# Machine-learning estimates for known or invented materials

At the ML-r2SCAN meta-GGA level, the PtAuRu2(210) surface (space group Fm-3m) shows a surface energy σ of 1.83 J/m2.
According to ML-r2SCAN meta-GGA, a crystalline RuTa/a-Al2O3 stack, interfacial oxygen 7 nm⁻² (remark: a learned potential made the glass; this method failed a lab check) has a Φ_m,eff of 4.71 eV.
According to ML-r2SCAN meta-GGA, tungsten mononitride deposited on zinc oxide (0001) has an interface energy of -1.50 J/m2.
According to ML-r2SCAN+rVV10, nickel (100)/single-layer indium monoselenide has an energy per unit area to separate the interface into unrelaxed slabs of 1.88 J/m2.
According to ML-r2SCAN meta-GGA, Au5Zn4 (space group I4/mmm) has an estimated energy band gap of 0.00 eV.
At the ML-r2SCAN+rVV10 level, a Pnnm indium monosulfide (100)/P63mc zinc oxide (10-10) stack, fit 2 (remark: this method failed a lab check) shows a work of separation W_sep of 0.73 J/m2.
At the ML-r2SCAN meta-GGA level, CsTa2VO7 (space group C2/m) shows a rigidity modulus of 37.7 GPa.
At the ML-r2SCAN+rVV10 level, UPS4 (space group Cmc21) shows an estimated energy band gap of 0.70 eV.
According to ML-r2SCAN+rVV10, cupric selenate (CuSeO4) (space group Pban) has an estimated energy band gap of 1.24 eV.
At the ML model of a dielectric-dependent hybrid + SOC level, a β-Al0.75In0.25GaO3/β-Al0.5In0.25Ga1.25O3 heterostructure grown on β-Al1.25Ga0.75O3(−201) (remark: this method failed a lab check) shows a ΔE_c (second layer relative to the first layer) of -0.25 eV.
According to ML-r2SCAN+rVV10, bilayer CaI2 (remark: this method failed a lab check) has an ideal work of separation of 0.163 J/m2.
At the ML-r2SCAN meta-GGA level, TiTa2Sn (space group Cmcm) shows an enthalpy of formation of -0.16 eV/atom.
At the ML model of the study of adsorption in HSE06 (starting from r2SCAN's structures) level, the Zn2PtO4(101) surface (space group I41/acd) shows an energy of hydrogen adsorption with the Heyd–Scuseria–Ernzerhof (HSE06) functional of -1.26 eV.
According to an ML model of a dielectric-dependent hybrid + SOC, a β-(Al0.625Ga0.375)2O3/β-Al0.75In0.5Ga0.75O3 heterostructure grown on β-Al0.25In0.25Ga1.5O3(010) (remark: this method failed a lab check) has a ΔE_c (second layer relative to the first layer) of -1.25 eV.
According to ML-r2SCAN meta-GGA, V and Na on each other's sites in Na3V5O14 (space group P-1) (charge: 0) has a swap energy ΔE_swap for two nearby atoms of 2.68 eV.
At the ML-r2SCAN with HSE06's shift level, a-SiKAlOx (Si:K:Al = 71:20:9) (remark: a learned potential made the glass; this method failed a lab check) shows an estimated Tauc band gap of 6.63 eV.
According to ML-r2SCAN on a learned potential's paths, vacancy-mediated germanium self-diffusion in LiRhZnGe (space group F-43m) (path: the easiest) has a migration barrier of 0.93 eV.
According to ML-r2SCAN+rVV10, Ca4OI6 (space group P63mc) (remark: without LO-TO splitting) has a highest-frequency Γ mode without LO–TO splitting of 385 1/cm.
At the ML-r2SCAN meta-GGA level, Y3WN5 (space group C2/m) shows a total (electronic + ionic) dielectric constant of 22.6.
At the ML-r2SCAN meta-GGA level, SrTi7Mo8Ru8O8 (space group Pnma) shows an estimated energy band gap of 0.00 eV.
According to ML-r2SCAN with HSE06 band edges, Nb3Sb on InAlP2(001) (remark: this method failed a lab check) has an electron barrier height of 1.04 eV.
At the ML-r2SCAN+rVV10 with HSE06 band edges level, monolayer InSe on Bi(01-12) (remark: this method failed a lab check) shows an electron barrier height of 0.22 eV.
At the ML-r2SCAN+rVV10 level, a-Sn–Ge–Te (14 at.% Sn, 21 at.% Ge and 65 at.% Te) (remark: a learned potential made the glass) shows a formation energy per atom of 0.00 eV/atom.
At the ML-r2SCAN meta-GGA level, the KBa2ReO6(101) surface (space group P21/c) shows a surface energy σ of 0.56 J/m2.
According to ML-r2SCAN+U, CdZnNiF6 (space group P-31c) has a compression modulus of 100 GPa.
At the ML-r2SCAN meta-GGA level, SrCo2O4 (space group Pnma) shows an ion-clamped dielectric constant of 7.29.
According to ML-r2SCAN+rVV10 with HSE06 band edges, beryllium-site lithium in ordered BeTe0.25Se0.75 (space group R3m) (growth conditions most conducive to defect formation) (remark: further charges may be stable) has a formation energy for E_F in the middle of the band gap of -0.21 eV.
At the ML-r2SCAN with HSE06 band edges level, Zr2Ni deposited on InGaAs2 (001) (remark: this method failed a lab check) shows an electron barrier height of -0.14 eV.
According to ML-r2SCAN meta-GGA, the NbTiO2(100) surface (space group I41/amd) has a surface energy σ of 1.23 J/m2.
At the ML-HSE06 + SOC level, an InGaAs (6.25% In)/AlAsP (6.25% P) heterostructure grown on GaAs(001) (remark: this method failed a lab check) shows a ΔE_c (second layer relative to the first layer) of 0.15 eV.
According to ML-r2SCAN meta-GGA, the ordered Cs0.5K0.5NaTe0.5S0.5(001) surface (space group Pmmn) has a surface energy σ of 0.21 J/m2.
At the ML-r2SCAN meta-GGA level, SrLaMg4 (space group F-43m) shows a rigidity modulus of 20.5 GPa.